Machine-learning estimates, not calculations

* bixbyite In2O3 (Ia-3), Br on O's site next to Mo on In's site: surrogate HSE06 hybrid DFT pair binding energy (Br_{O}[+] + Mo_{In}[+] -> (Br_{O}-Mo_{In})[2+], isolated defects minus complex) -0.34 eV
* wurtzite BeO (P63mc), complex formed by N in an interstitial position and Be-site Ba: ML-predicted HSE06 hybrid DFT pair binding energy (neutral pair from neutral constituents, isolated defects minus complex) 0.74 eV
* α-quartz SiO2 (P3221), Ca on Si's site next to Zn on Si's site: ML-predicted HSE06 hybrid DFT pair binding energy (Ca_{Si}[-] + Zn_{Si}[2-] -> (Ca_{Si}-Zn_{Si})[3-], isolated defects minus complex) -0.72 eV
* HfZrO4 (hafnium zirconium oxide) (Pc), complex formed by Hf-site Ti and Hf-site Re, atomically ordered alloy: estimated HSE06 hybrid DFT pair binding energy (Re_{Hf}[2+] + Ti_{Hf}[0] -> (Re_{Hf}-Ti_{Hf})[2+], isolated defects minus complex) 0.18 eV
* GaAs (gallium arsenide), complex formed by Ga-site Mg and Ga-site Mg: ML-HSE06 hybrid DFT (remark: shallow levels aren't counted) charge-state transition level (2-/-) under the CBM 1.08 eV
* GaP (gallium phosphide), complex formed by P-site Te and Ga-site Ba: ML-HSE06 hybrid DFT pair binding energy (p-type limit, EF = Ev, isolated defects minus complex) -0.03 eV
* HfSiO4 (I41/amd), complex formed by Si-site Cd and Hf-site Be: ML-HSE06 hybrid DFT pair binding energy (EF = Ev + Eg/2, isolated defects minus complex) -0.89 eV
* MgO (magnesium oxide), Sb diffusing interstitially, singly positive: ML-estimated r2SCAN meta-GGA migration barrier 0.94 eV
* zinc-blende ZnS (F-43m), Te on S's site next to interstitial vanadium (V, which isn't a vacancy): ML-estimated HSE06 hybrid DFT pair binding energy (EF = Ev + Eg/2, isolated defects minus complex) 0.28 eV
* monoclinic HfO2 (P21/c), C on Hf's site next to Sn on Hf's site: ML-predicted HSE06 hybrid DFT pair binding energy (neutral pair from neutral constituents, isolated defects minus complex) 0.41 eV
* Si, complex formed by Pd on a lattice site and Pd on a lattice site: ML-estimated HSE06 hybrid DFT pair binding energy (neutral pair from neutral constituents, isolated defects minus complex) 1.27 eV
* wurtzite AlN (P63mc), Si on Al's site next to Ta on Al's site: ML-estimated HSE06 hybrid DFT (remark: shallow levels aren't counted) charge-state transition level (-/0) referenced to the VBM 4.93 eV
* bulk 2H-WSe2, Re diffusing interstitially, net charge 0: estimated HSE06 hybrid DFT migration barrier 1.43 eV
* Si2N2O (Cmc21), vacancy of N next to interstitial vanadium (V, which isn't a vacancy): surrogate HSE06 hybrid DFT (remark: shallow levels aren't counted) charge-state transition level (-/0) referenced to the VBM 4.79 eV
* ZnTe (zinc telluride), Ge diffusing interstitially, doubly negative: surrogate HSE06 hybrid DFT migration barrier 0.89 eV
* diamond (C), complex formed by Be on a lattice site and Be on a lattice site: estimated HSE06 hybrid DFT (remark: shallow levels aren't counted) charge-state transition level (3-/2-) referenced to the VBM 4.95 eV